Approximate values: calculated results with some random noise added.

Our approximate HSE06 estimate of the interfacial segregation energy relative to bulk GaAs for the Sb-for-As or Sb-for-P substitution at the heterointerface of In0.5Ga0.5P on (001)-oriented GaAs (1.56×10¹⁴ per cm²) is 0.0 eV.
Question: For C substituting for Ge or Si at the Si0.75Ge0.25/Si(110) heterointerface (1.19×10¹⁴ per cm²) (remark: the alloy is an ordered stand-in), what is the interfacial segregation energy relative to bulk Si0.75Ge0.25 in approximate HSE06? Answer: -0.01 eV.
Method: approximate r2SCAN; property: interfacial segregation energy relative to bulk Si0.5Ge0.5; structure: Se in place of Ge or Si at the interface of Si0.5Ge0.5 on Ge(001) (1.55×10¹⁴ per cm²) (remark: the alloy is an ordered stand-in); value: about 0.02 eV.
For Sn_Ge or Sn_Si at the Ge/Si(110) interface (1.59×10¹⁴ per cm²), the interfacial segregation energy (Ge bulk reference) at the approximate HSE06 level of theory is about -0.03 eV.
Using approximate HSE06, we find that the interfacial segregation energy (Ge bulk reference) for H as an interstitial at the interface of Ge on Si(110) (1.59×10¹⁴ per cm²) is about 0.1 eV.
With exchange and correlation described by approximate r2SCAN, the interfacial segregation energy relative to bulk Si0.5Ge0.5 for S substituting for Ge or Si at the Si0.5Ge0.5/Si(001) heterointerface (0.84×10¹⁴ per cm²) (remark: the alloy is an ordered stand-in) is about -0.02 eV.
Approximate r2SCAN puts the interfacial segregation energy relative to bulk In0.5Ga0.5As for Mn replacing Al, Ga or In at the interface of In0.5Al0.5As grown on (001) In0.5Ga0.5As (1.44×10¹⁴ per cm²) at -0.03 eV.
Checked the approximate HSE06 interfacial segregation energy relative to bulk Si0.5Ge0.5 for N substituting for Ge or Si at the Si0.5Ge0.5/Si(001) heterointerface (1.69×10¹⁴ per cm²) (remark: another sort of site lies lower; the alloy is an ordered stand-in) and got -0.29 eV.
Estimated interfacial segregation energy relative to bulk Si0.75Ge0.25 for Te substituting for Ge or Si at the Si/Si0.75Ge0.25(001) interface (1.66×10¹⁴ per cm²) (remark: the alloy is an ordered stand-in) (approximate HSE06): about -0.06 eV.
Within approximate r2SCAN, the interfacial segregation energy (Si bulk reference) for Sb in place of Si at the interface of GaP on Si(001) (1.69×10¹⁴ per cm²) comes to about 0.03 eV.
Evaluating the interfacial segregation energy relative to bulk GaAs for an interstitial copper atom at the interface of In0.5Ga0.5P grown on (001)-oriented GaAs (1.56×10¹⁴ per cm²) with approximate HSE06 gives about -0.11 eV.
Entry for Si in place of Al, Ga or In at the interface of In0.5Al0.5P on In0.5Ga0.5P(001) (1.55×10¹⁴ per cm²): approximate HSE06 interfacial segregation energy relative to bulk In0.5Ga0.5P = 0.06 eV.
We consider S_Ge or S_Si at the Si0.5Ge0.5/Ge(001) heterointerface (0.78×10¹⁴ per cm²) (remark: the alloy is an ordered stand-in), for which the approximate r2SCAN interfacial segregation energy relative to bulk Si0.5Ge0.5 is 0.02 eV.
